Formula & Symmetry & Method & Formation energy with spin-orbit coupling [eV/atom] \\
\hline
tin niobium telluride SnNbTe2 & #187 & ML-r²SCAN & -0.36 \\
ScHfCo2Al4 intermetallic & #123 & ML-r²SCAN & -0.47 \\
barium rhodium gallium germanide Ba2Rh4GaGe3 & #115 & ML-r²SCAN & -0.70 \\
Ga2GeLu6NbNi2 & #7 & ML-r²SCAN & -0.54 \\